Output of a DFT surrogate for known or invented materials (not calculations):

Calculations on Ta2VAg (space group Ama2, #40) with ML-r2SCAN yield a plasma frequency of 2.46 eV.
Calculations on a film of Nb3Ba on a-HfO2 with ML-r2SCAN (remark: a learned potential made the glass; this method failed a lab check) yield an effective work function of 3.27 eV.
Calculations on Sc2Pd3Zn4(001) (space group C2/m, #12) with ML-r2SCAN yield a work function of 4.29 eV.
With ML-RPBE, we obtain for Ni6RhAl(112) (space group P4/mmm, #123) an adsorption energy of S by RPBE of -1.67 eV.
Calculations on interstitial H (H_i) in La3YSb4Te4S12 (space group Pm, #6) with ML-r2SCAN with HSE06 band edges (remark: further charges may be stable) yield a transition level above valence band (+1/0) of 1.11 eV.
With ML-r2SCAN+U, we obtain for Li5InF8 (space group Cmmm, #65) an electron effective mass of 0.80 m_e.
With ML-r2SCAN+rVV10 with HSE06 band edges, we obtain for a P6_3/mmc Cd(0001)/P-4m2 AlInP2(112) [zincblende (110)] stack (remark: this method failed a lab check) an electron barrier of 1.12 eV.
With ML-r2SCAN, we obtain for NbIrSb(211) (space group F-43m, #216) a surface energy of 1.17 J/m2.
Calculations on monolayer PtS2 on ZrN(100) with ML-r2SCAN+rVV10 yield a unrelaxed work of separation of 2.12 J/m².
Calculations on La3InS6 (space group P2_12_12, #18) with ML-r2SCAN (remark: without LO-TO splitting) yield a highest zone-center phonon of 345 cm-1.
Calculations on Ca6Ni3IrPt2O18 (space group Pc, #7) with ML-HSE06 yield a predicted band gap of 0.78 eV.
With ML-r2SCAN+rVV10 with HSE06 band edges, we obtain for the CaTiO3(001)/Ag(001) interface an electron barrier of 0.31 eV.